These calculated values have been blurred a little, so none is exact.

At the approximate DFT-r2SCAN level, the migration barrier in all three dimensions for Ag migration by the vacancy mechanism in TiC (Fm-3m, rock-salt, on Ti's site, paired with a vacancy of Ti) (remark: The search reached its limit of time before it had tried every likely hop, so a lower path is likelier than usual; The C atoms round a vacancy of Ti can bond to each other in many ways, of which a search meets only some) is 5.6 eV.
Using approximate DFT-HSE06, we find that the migration barrier in all three dimensions for F migration by the interstitial mechanism in ZnTe (F-43m, zinc-blende, charge -1) is 1.21 eV.
For a system consisting of Na interstitial migration in θ-Al2O3 (singly positive), the approximate DFT-HSE06 E_m along [0 1 0] is 0.07 eV.
The approximate DFT-HSE06 value of the migration barrier in all three dimensions for Li migration by the interstitial mechanism in GaSb (F-43m, zinc-blende, charge +1) is about 0.6 eV.
In approximate DFT-r2SCAN, the migration barrier in all three dimensions associated with Ti-vacancy-assisted migration of Ti-site Ge in rock-salt TiC (remark: The search reached its limit of time before it had tried every likely hop, so a lower path is likelier than usual; The C atoms round a vacancy of Ti can bond to each other in many ways, of which a search meets only some) is about 3.9 eV.
Evaluating the E_m along [0 1 0] for C migration by the vacancy mechanism in TiO2 (I41/amd, anatase, on O's site, paired with a vacancy of O, charge 0) with approximate DFT-r2SCAN gives 2.64 eV.
Our approximate DFT-r2SCAN estimate of the migration barrier in all three dimensions for Co interstitial migration in zinc-blende ZnS (doubly positive, unpaired electrons: 3) is about 0.26 eV.
The approximate DFT-r2SCAN data give the migration barrier in all three dimensions for Ge-vacancy-assisted migration of Ge-site C in diamond-cubic Ge (net charge 0) (remark: The final single points moved r2SCAN's barrier by -0.16 eV, so it depends on the k-points, or on which electronic state a run finds; At the lowest form or the saddle a carrier is only weakly bound, and spreads over much of the supercell) as 2.40 eV.
The migration barrier in all three dimensions that approximate DFT-HSE06 assigns to Li interstitial migration in bixbyite In2O3 (singly positive) is 0.6 eV.
The barrier to migration along the (0 0 1) plane obtained with approximate DFT-HSE06 for Br interstitial migration in hexagonal BN (singly negative) is about 0.86 eV.
